HgCd2Te3 (P3_212, No. 153) by ML-r2SCAN+rVV10 → mean electron mass 0.124 electron masses
Ca12Ti8O27 (P-1, No. 2) by ML-r2SCAN+U → mean electron mass 1.52 electron masses
Ca2NI (P6_3/mmc, No. 194) by ML-r2SCAN+rVV10 → mean electron mass 0.63 electron masses
SrCoCl5 (Cc, No. 9) by ML-r2SCAN+U+rVV10 → mean electron mass 25.3 electron masses
RbNbTlOsF8 (C2/c, No. 15) by ML-r2SCAN+U → mean electron mass 31 electron masses
Ba3IrO6 (P4/mnc, No. 128) by ML-r2SCAN → mean electron mass 1.52 electron masses
LiMgP (F-43m) by ML-r2SCAN → mean electron mass 0.34 electron masses
C10H11FN3O3Re (P-1, No. 2) by ML-r2SCAN+rVV10 → mean electron mass 9.3 electron masses
Zn2GaRuO6 (C2/c) by ML-r2SCAN → mean electron mass 4.6 electron masses
Cs3RbRu2Cl12 (P4mm, No. 99) by ML-r2SCAN+rVV10 → mean electron mass 18.9 electron masses
SrPb5Br12 (C2/m) by ML-r2SCAN+rVV10 → mean electron mass 0.55 electron masses
ZnGa2TiO6 (P2_1/c, No. 14) by ML-r2SCAN → mean electron mass 1.95 electron masses
Cs3LiPu2O6 (P31m, No. 157) by ML-r2SCAN → mean electron mass 12.7 electron masses
KTlPbO3 (Cm, No. 8) by ML-r2SCAN → mean electron mass 0.64 electron masses
MgCdS2 (C2/c, No. 15) by ML-r2SCAN+rVV10, without spin-orbit coupling, over all directions → mean electron mass 0.260 electron masses
RbEr2CuS4 (Cmcm) by ML-r2SCAN+rVV10 → mean electron mass 0.63 electron masses
Tm2PdPtO6 (C2/m, No. 12) by ML-r2SCAN → mean electron mass 1.79 electron masses
MgSnCl6 (P2/m) by ML-r2SCAN+rVV10 → mean electron mass 0.96 electron masses
Fr3CeHo2S6 (C2/m, No. 12) by ML-r2SCAN+rVV10 → mean electron mass 0.64 electron masses
Rb8Nb4I20BrCl3 (I4mm, No. 107) by ML-r2SCAN+rVV10 → mean electron mass 2.64 electron masses
Mg8Ti7Zn8PbO32 (P1, No. 1) by ML-r2SCAN → mean electron mass 1.76 electron masses
FeO(NO3) (Pna2_1, No. 33) by ML-r2SCAN+U → mean electron mass 28 electron masses
Ba3CaTePbSe4 (C2, No. 5) by ML-r2SCAN+rVV10 → mean electron mass 0.47 electron masses
MgAl2Se4 (Cmmm) by ML-r2SCAN+rVV10 → mean electron mass 0.29 electron masses
LiPO3 (C2/c) by ML-r2SCAN → mean electron mass 0.59 electron masses
Bi25BO40 (P23, No. 195) by ML-r2SCAN → mean electron mass 2.40 electron masses
K2PdTe (Cmcm, No. 63) by ML-r2SCAN+rVV10 → mean electron mass 0.56 electron masses
SrAl2H8 (C2/m, No. 12) by ML-r2SCAN → mean electron mass 0.64 electron masses
Rb2Ca2UO6 (C2/m, No. 12) by ML-r2SCAN → mean electron mass 40 electron masses
Mn3GeO5 (P21) by ML-r2SCAN → mean electron mass 0.39 electron masses
BaIr4S8 (C2/m, No. 12) by ML-r2SCAN+rVV10 → mean electron mass 1.37 electron masses
Ba5Mn6As4O20 (P-1) by ML-r2SCAN+U → mean electron mass 0.49 electron masses